{"formula": "BaPbTe4", "sg": "P4/nbm", "case": "at 300 K", "xc": "ML-r2SCAN+rVV10", "heat capacity weighted anharmonic linewidth percent of frequency": 4.81}
{"formula": "Ca3Al8Ir", "sg": "R-3m, no. 166", "xc": "ML-DFT-PBEsol", "lead of parallel spins over the best other order [meV per magnetic atom]": 1}
{"formula": "rhombohedral CdCl2 (0001)/zircon-type ZrSiO4 (100) interface", "xc": "ML-r2SCAN+rVV10", "interface dipole [eV]": -0.14}
{"formula": "Ag2IrO3", "sg": "P21/c, no. 14", "xc": "ML-DFT (r2SCAN)", "hole density of states mass [m_e]": 3.62}
{"formula": "Ra2SiTe2Se2(012) surface", "sg": "P21/m, no. 11", "case": "from the bulk band edges", "xc": "ML-hybrid DFT (HSE06)", "electron affinity [eV]": 2.32}
{"formula": "monoclinic LaNbO4 (010)/xenotime TbPO4 (100) interface", "xc": "ML-r2SCAN+rVV10", "shortest distance across [Å]": 2.27}
{"formula": "Hf2TaRe3", "sg": "R-3m, no. 166", "xc": "ML-DFT (r2SCAN)", "Young's modulus [GPa]": 237}
{"formula": "La3YHf12O2", "sg": "I-4, no. 82", "xc": "ML-DFT (r2SCAN)", "absorption of a small sphere in water (400 to 700 nm) [μm²/μm³]": 15.3}